Compound & Space group & Method & Reflectance at 650 nm [%] \\
\hline
rhombohedral AlAg$_2$PdY$_4$ & R$\bar{3}$m, no. 166 & ML-r2SCAN & 48.8 \\
trigonal Cr$_4$W$_2$V$_3$ & P$\bar{3}$m1, no. 164 & ML-r2SCAN & 59.3 \\